Calculated results with some random noise added

According to approximate HSE06 hybrid DFT, C on Ga's site next to P on N's site in wurtzite GaN [P63mc] (remark: C_Ga–P_N(+5) may not be converged; C_Ga–P_N can rearrange into a lower defect) has a binding energy Eb for Fermi energy at the valence band edge (energy cost of separating the pair) of 2.97 eV.
At the approximate HSE06 hybrid DFT level, a vacancy–Si defect pair (v_O–Si_Hf) in HfO2 [Pca21, #29] shows a binding energy Eb for Si_Hf^× + v_O^× → (Si_Hf–v_O)^× (energy cost of separating the pair) of 0.68 eV.
At the approximate HSE06 hybrid DFT level, an O–S defect pair (O_i–S_O) in beta-Ga2O3 [C2/m, #12] shows a binding energy Eb for S_O^× + O_i^× → (S_O–O_i)^× (energy cost of separating the pair) of 1.64 eV.